Ag3TaSe3S (R3m, No. 160), (11-20) face | ML-DFT-r2SCAN | surface formation energy: 0.39 J/m2